ML-r2SCAN gives Y$_2$Sc$_{10}$In$_{10}$Ga (space group No. 123) a bulk modulus K of 69 GPa.

ML-r2SCAN predicts that Tm$_4$Si$_3$Ni$_4$As$_3$Ir$_4$ (space group No. 6) (remark: 4f levels left out) has a predicted electronic band gap of 0.0 eV.

ML-r2SCAN+rVV10 predicts that amorphous (SnO$_2$)$_{0.832}$(WO$_3$)$_{0.116}$(In$_2$O$_3$)$_{0.053}$ (remark: a learned potential made the glass) has a mass density of 6.6 g cm⁻³.

ML-r2SCAN+rVV10 gives bilayer MnTe2 (remark: this method failed a lab check) a separation energy per unit area of 0.38 J m⁻².

ML-HSE06 predicts that a (11-1)-oriented surface of Al$_4$SnO$_7$ (space group No. 15) (from the bulk band edges) has a valence band maximum below the vacuum level of 6.8 eV.

ML-HSE06 + SOC predicts that the In$_{0.375}$Ga$_{0.625}$As$_{0.4375}$Sb$_{0.5625}$/AlGaSb (68.75% Al) interface (substrate: GaSb(001)) (remark: this method failed a lab check) has a valence band offset (first layer relative to the second layer) of 0.1 eV.

ML-HSE06 predicts that a (10-11)-oriented surface of Gd(HCO$_2$)$_3$ (space group No. 160) (from the bulk band edges) has a valence band maximum below the vacuum level of 7.9 eV.

ML-HSE06 predicts that Ti$_4$Sn$_6$Ge$_5$O$_{30}$ (space group No. 12) has a high-frequency dielectric constant ε$_∞$ of 4.4.